Formula & Theory & Remark & Separation work [J/m2] \\
\hline
C2/m NbAs2(20-1) on R-3m Bi2Se3(0001) & ML-r2SCAN+rVV10 & this method failed a lab check & 0.42 \\
CaF$_{2}$(111)/Lu$_{2}$Si$_{2}$O$_{7}$(010) interface, fit 2 & ML-r2SCAN+rVV10 & this method failed a lab check & 1.01 \\